Values estimated by a neural network for real and hypothetical materials (not simulated directly).

ML-r2SCAN+rVV10 with HSE06 band edges run on Al(111)–Sc2O3(110) (bixbyite structure) interface finished: φBn = 1.45 eV
ML-r2SCAN+rVV10 with HSE06 band edges run on Pb(111)–LaGaO3(100) (orthorhombic perovskite structure) interface finished: φBn = 1.77 eV